Predictions of a model fitted to DFT (not simulated directly).

| Formula | Symmetry | Theory | Largest intraband plasma frequency [eV] |
|---|---|---|---|
| orthorhombic Pd4Sn3CoMg12 | Cmmm | ML-r2SCAN | 3.78 |
| trigonal Ga5Co6Cr | P-3m1 | ML-r2SCAN | 3.14 |
| tetragonal ZnAgSrGe2 | I-4m2 | ML-r2SCAN | 5.03 |
| hexagonal Rh2SnLa4Sr2 | P63/mcm | ML-r2SCAN | 2.12 |
| orthorhombic Pd4YLaGe2 | Amm2 | ML-r2SCAN | 4.45 |
| orthorhombic WGaCo | Pnma | ML-r2SCAN | 2.58 |
| NiPAs | Pmn21 | ML-r2SCAN | 4.30 |
| rhombohedral Mn8Zr3Hf | R3m | ML-r2SCAN | 2.48 |
| tetragonal HfAg4F10 | I4/m | ML-r2SCAN | 0.67 |
| Zn3Ca2S2 | R-3m | ML-r2SCAN | 4.00 |
| orthorhombic Al3Ca2 | Pnna | ML-r²SCAN+rVV10 | 3.77 |
| orthorhombic InCu6Ge | Pmm2 | ML-r2SCAN | 7.76 |
| orthorhombic NbZr5Gd2Se4N5 | Amm2 | ML-r2SCAN | 2.64 |
| hexagonal Au2CuZr3Si3 | P-62m | ML-r2SCAN | 2.67 |
| orthorhombic Ga2In3Mg6Y3Ge | Pmm2 | ML-r2SCAN | 4.47 |
| rhombohedral Co2PdNi | R-3m | ML-r2SCAN | 7.21 |
| HfRhPt2 | Pmmn | ML-r2SCAN | 4.07 |
| BaAu3Fe2 | P6/mmm | ML-r2SCAN | 3.71 |
| tetragonal In4AuAg3Sc2 | P-4m2 | ML-r2SCAN | 5.05 |
| tetragonal Bi3Zn4CaSr2 | P-4m2 | ML-r²SCAN+rVV10 | 3.88 |
| trigonal Bi6In3Zn6ThHo8La3 | P3 | ML-r2SCAN | 2.17 |
| orthorhombic IrNiZr3 | Pmmn | ML-r2SCAN | 3.75 |
| orthorhombic NiMgGe4 | Cmcm | ML-r2SCAN | 6.06 |
| YPdWIn2 | P4/nmm | ML-r2SCAN | 4.63 |
| rhombohedral Sn2In4MgBa | R-3m | ML-r2SCAN | 5.24 |
| Co4AgRh | P-1 | ML-r2SCAN | 5.61 |
| Ti8GaSb2 | C2/m | ML-r2SCAN | 1.52 |
| tetragonal GaCa4La5 | P4/mmm | ML-r2SCAN | 2.54 |
| tetragonal AuNb3C | P4/mmm | ML-r2SCAN | 3.91 |
| monoclinic Co3HfP2 | C2/m | ML-r2SCAN | 1.92 |
| orthorhombic Nb48Ge8Ru7Rh | Amm2 | ML-r2SCAN | 3.23 |
| monoclinic Ni2Mg2Si3 | C2/m | ML-r2SCAN | 6.07 |